At the ML-r2SCAN+U level, Sr₅Ca₃Mn₃Si₅O₂₄ in P1, #1 shows a magnetisation of 0.025 T.

At the ML-PBEsol level, VSeGe in P-3m1 shows a magnetisation of 0.011 T.

According to ML-r²SCAN, Ti6V3N3C2 in Imm2 has a magnetisation of 0.007 T.

At the ML-r²SCAN level, V72AlGe23N24 in Fmm2 shows a magnetisation of 0.007 T.